Predictions of a model fitted to DFT (not first-principles results)

According to ML-r2SCAN, HfNi4Si3 (Cmcm) has a shear modulus of 88 GPa.
According to ML-r2SCAN, Y3PdSn2 (Pnma) has a shear modulus of 36.3 GPa.
At the ML-r2SCAN level, RbGaSiO4 (P31c) shows a shear modulus of 34.9 GPa.
According to ML-r2SCAN, La2Cu9Mn8Ru4O36 (Immm) has a shear modulus of 103 GPa.